Within ML-r2SCAN with HSE06 band edges, a niobium digermanide/N-terminated diamond(110) stack (remark: this method failed a lab check) is found to have an electron barrier height of 2.54 eV.

Within ML-r2SCAN+rVV10, Fr4Ca4La4Ta6O21 (space group P4mm) is found to have an estimated bandgap of 0.00 eV.

Within ML-r2SCAN, tetragonal Mg4Zn4SiPdRh2 (space group #123) is found to have an E_f of -0.43 eV/atom.

Within ML-HSE06, Sr2(PO4)Cl (space group Pbcm) is found to have an estimated bandgap of 6.74 eV.

Within ML-r2SCAN, tetragonal Zr3NbAl12 (space group #99) is found to have an E_f of -0.46 eV/atom.

F on Se's site in Bi4(P2Se6)3 (space group P-1) was studied in ML-r2SCAN+rVV10 with HSE06 band edges (remark: further charges may be stable), where its ε(+1/0) − E_v equals 1.50 eV.

The (10-11) surface plane of hexagonal LaF3 (space group #194) (from the bulk band edges) was studied in ML-r2SCAN, where its ionisation energy equals 8.83 eV.

Within ML-r2SCAN, amorphous SiO2/HfO2 with an oxide layer of 75% Ce and 25% Ra (remark: a learned potential made the glass; this method failed a lab check; the HfO2 is largely crystalline) is found to have a threshold voltage shift ΔV_th of -0.630 V.

The (210) surface plane of cubic MnO (space group #225) (from the bulk band edges) was studied in ML-r2SCAN+U, where its ionisation energy equals 4.33 eV.

Within ML-r2SCAN with HSE06 band edges, a lanthanum dicarbide/β-Ga2O3(100) stack (remark: this method failed a lab check) is found to have an electron barrier height of 0.04 eV.

Within ML-r2SCAN, orthorhombic Ba2InNbO6 (space group #43) is found to have a hole mass of 2.11 m0.

KNiUSe3 (space group Cmcm) was studied in ML-r2SCAN+rVV10, where its ω_p equals 1.26 eV.